ML estimates for known or invented materials:

SrMoN2 in Pnma, (103) surface
functional: ML-r2SCAN
E$_{vac}$ − E$_{F}$: 3.02 eV

Mg$_{3}$Ca in P6$_{3}$/mmc, hexagonal, (11$\bar{2}$4) surface
functional: ML-r2SCAN
E$_{vac}$ − E$_{F}$: 3.29 eV